Output of a DFT surrogate for real and hypothetical materials (not simulated directly):

According to ML-r2SCAN+U, ZrSbO<sub>3</sub> [P2<sub>1</sub>/c, No. 14] has a phonon free energy at 200 K of 44.9 meV/atom.